Estimates for ideal, clean interfaces

{"formula": "Bi3Se4(0001)/GaP(111)B interface", "xc": "estimated r2SCAN+rVV10", "remark": "this method failed a lab check: work of separation", "work of separation [J/m²]": 0.54}
{"formula": "Fd-3m LuIr2(111) on Fm-3m Ir2P(111)", "xc": "estimated r2SCAN+rVV10", "work of separation [J/m²]": 3.86}
{"formula": "Fm-3m Ag(111) on R-3 CrI3(0001)", "xc": "estimated r2SCAN+rVV10", "remark": "this method failed a lab check: work of separation", "work of separation [J/m²]": 0.5}
{"formula": "Sr2PdO3(001)/MgI2(01-11) interface", "xc": "estimated r2SCAN+rVV10", "work of separation [J/m²]": 0.56}
{"formula": "NbC(100)/Mo3Ga(100) interface", "xc": "estimated r2SCAN+rVV10", "work of separation [J/m²]": 2.93}
{"formula": "PbSe(100)/NaH(100) interface", "xc": "estimated r2SCAN+rVV10", "work of separation [J/m²]": 0.35}
{"formula": "K(110)/Zr2Ni(110) interface", "xc": "estimated r2SCAN+rVV10", "work of separation [J/m²]": 0.92}
{"formula": "Ag3Sn(100)/tetragonal HfO2(101) interface", "xc": "estimated r2SCAN+rVV10", "remark": "this method failed a lab check: work of separation", "work of separation [J/m²]": 0.7}
{"formula": "Ir4Si5(001)/InP(100) interface", "xc": "estimated r2SCAN+rVV10", "remark": "this method failed a lab check: work of separation", "work of separation [J/m²]": 2.39}
{"formula": "CoSn(0001)/Ti(0001) interface", "xc": "estimated r2SCAN+rVV10", "work of separation [J/m²]": 5.11}
{"formula": "Pnnm CaBr2(010) on F-43m GaN(110)", "xc": "estimated r2SCAN+rVV10", "work of separation [J/m²]": 0.95}
{"formula": "TiGa3(001)/α-W(111) interface", "xc": "estimated r2SCAN+rVV10", "work of separation [J/m²]": 4.53}
{"formula": "Pm-3m YbIn(110) on Fm-3m PbF2(111)", "xc": "estimated r2SCAN+rVV10", "remark": "this method failed a lab check: work of separation", "work of separation [J/m²]": 1.16}
{"formula": "TbNiSb(110)/GaP(110) interface", "xc": "estimated r2SCAN+rVV10", "work of separation [J/m²]": 1.44}
{"formula": "CuAu(101) in contact with ZrO2-terminated BaZrO3(001)", "xc": "estimated r2SCAN+rVV10", "remark": "this method failed a lab check: a work of adhesion's change between two substrates", "work of separation [J/m²]": 1.08}
{"formula": "Pm-3m LaMg(110) on P4/mbm V3B2(100)", "xc": "estimated r2SCAN+rVV10", "work of separation [J/m²]": 3.15}
{"formula": "Ti3SiC2(10-12)/MgCl2(0001) interface", "xc": "estimated r2SCAN+rVV10", "remark": "this method failed a lab check: work of separation", "work of separation [J/m²]": 0.35}
{"formula": "Fm-3m Pt(110) on P4mm BaTiO3(100)", "xc": "estimated r2SCAN+rVV10", "remark": "this method failed a lab check: work of separation", "work of separation [J/m²]": 1.82}
{"formula": "P4/mmm TaRu(110) on P63/mmc Zr2InN(0001)", "xc": "estimated r2SCAN+rVV10", "work of separation [J/m²]": 4.54}
{"formula": "CuZn(110) in contact with ScN(001)", "xc": "estimated r2SCAN+rVV10", "remark": "this method failed its lab check", "work of separation [J/m²]": 1.24}
{"formula": "Im-3m Ta(110) on Pm-3m NiAl(111)", "xc": "estimated r2SCAN+rVV10", "work of separation [J/m²]": 4.28}
{"formula": "Mo5Si3(110)/WN(0001) interface", "xc": "estimated r2SCAN+rVV10", "work of separation [J/m²]": 5.85}
{"formula": "B13C2(01-12)/Ca3Ti2O7(100) interface", "xc": "estimated r2SCAN+rVV10", "remark": "this method failed a lab check: work of separation", "work of separation [J/m²]": 1.89}
{"formula": "hexagonal Co(10-11)/Sn2S3(001) interface", "xc": "estimated r2SCAN+rVV10", "remark": "this method failed a lab check: work of separation", "work of separation [J/m²]": 2.02}